Properties predicted by machine learning for materials that may not exist (not simulated directly):

- hafnium nitride (100)/monolayer platinum ditelluride: ML-r2SCAN+rVV10 with HSE06 band edges (remark: this method failed a lab check) n-type barrier height 0.7 eV
- MgInY2 (space group P63/mmc): ML-DFT-r2SCAN predicted E_gap 0.0 eV